Q: What does ML-HSE06, on the structure from r2SCAN+U give for rhombohedral FeScO₃ (R3c)?
A: The high-frequency dielectric constant is 4.92.

Task: estimate the ML-r2SCAN meta-GGA result for orthorhombic BaSi₆Te (I222).
Answer: high-frequency dielectric constant 11.5